# Learned estimates of DFT results for real and hypothetical materials (not first-principles results)

tetragonal Ga8Cd5Se12S5 (I-4c2, no. 120) by ML-r2SCAN+rVV10 -> electron effective mass m* 0.181 mₑ